Estimates, from a fitted model

compound | ML-estimated index of refraction
LaAgTe2 | 3.37
K3Mn2NiCl9 | 1.68
Fm-3m Li2SiF6 | 1.36
Mg2Na6Si4SO16 | 1.53
Ca2CdP2H4O10 | 1.65
PbCr2Ta6O20 | 2.34
AsAg4ClF10 | 1.60
Cd2K2Te3O12 | 1.86
Fd-3m MgSc2O4 | 1.90
AgNaB2O4 | 1.67
PtKCl3 | 1.85
Zn0.91Mg0.04Mn0.03Fe0.04Ga0.25Al1.74O4 | 1.80
Cmmm RuBr4 | 2.84
SrIr3Br10Cl | 2.20
Ba2Cu2SF6 | 1.72
RbAlS2O8 | 1.54
FHOSr | 1.52
SmRbAs4O12 | 1.71
Ca0.405Sr0.336Mg0.2072Zn0.0518F2 | 1.43
TlSb2Hg3Cl3 | 2.82
KY(SO4)2 | 1.61
PrBe3P3 | 3.72
CsFe0.02Ga0.98TiO4 | 1.76
LiTlS2 | 2.44